Surrogate-model predictions

| crystal | method | remark | work of separation [J/m²] |
|---|---|---|---|
| CrSi2(10-10)/ferroelectric orthorhombic ZrO2(110) interface | ML-estimated r²SCAN+rVV10 | - | 2.15 |
| Ti2InN(0001)/Pd3B(001) interface | ML-estimated r²SCAN+rVV10 | - | 4.42 |
| ThSe2(101)/Th3N4(0001) interface | ML-estimated r²SCAN+rVV10 | - | 0.76 |
| MnF2(101)/ZrSe2(0001) interface | ML-estimated r²SCAN+rVV10 | - | 0.26 |
| Cr2AlC(0001)/Te(10-10) interface | ML-estimated r²SCAN+rVV10 | this method failed a lab check: work of separation | 3.21 |
| TiTe2(0001)/Y2Si2O7(110) interface | ML-estimated r²SCAN+rVV10 | this method failed a lab check: work of separation | 0.37 |
| GaAs(100)/Ca2AsI(10-14) interface | ML-estimated r²SCAN+rVV10 | - | 0.71 |
| Mg(10-10)/SrMg2N2(0001) interface | ML-estimated r²SCAN+rVV10 | this method failed a lab check: work of separation | 0.94 |
| Y5Si3(0001)/CoPt(100) interface | ML-estimated r²SCAN+rVV10 | - | 3.92 |
| Be(0001) in contact with LaGaO3(100) (orthorhombic perovskite structure) | ML-estimated r²SCAN+rVV10 | this method failed a lab check: a work of adhesion's change between two substrates | 1.36 |
| SrPd2(100)/Ti2GaC(0001) interface | ML-estimated r²SCAN+rVV10 | - | 3.28 |
| CaAg(001)/Li(100) interface | ML-estimated r²SCAN+rVV10 | - | 1.19 |